Approximate values from a learned model for real and hypothetical materials (not calculations):

At the ML-r²SCANh level, orthorhombic RbVO2F2 [Pbcm, no. 57] shows an electronic contribution to the dielectric constant of 2.75.
According to ML-r2SCAN meta-GGA, a (0001) slab of rhombohedral SrPb(BO3)2 [R-3, no. 148] has an ionisation energy of 4.42 eV.
At the ML-r²SCAN+rVV10 level, orthorhombic Na2CaZnAs2 [Pmc2_1, no. 26] (remark: without LO-TO splitting) shows a maximum zone-center phonon frequency (no LO-TO splitting) of 250 cm⁻¹.
According to ML-HSE06, on the structure from r²SCAN, rhombohedral BaSr3Mn4O12 [R-3m, no. 166] has an electronic contribution to the dielectric constant of 6.48.
According to ML-r²SCAN+rVV10 with HSE06 band edges, the KYS2 (0001)/CaBr2 (010) heterojunction, fit 2 has a band offset VBM(KYS2) − VBM(CaBr2) of 4.88 eV.
According to ML-r2SCAN meta-GGA, La3Ti on amorphous SiO2 (remark: a learned potential made the glass; this method failed a lab check) has an EWF of 3.13 eV.
According to ML-RPBE, a (10-1) slab of triclinic TaNbTe4 [P1, no. 1] has a DFT-RPBE adsorption energy E_ads of Cl of -0.26 eV.
According to ML-r2SCAN meta-GGA, ScCr2TaTe6 [R3] has a B0 of 57 GPa.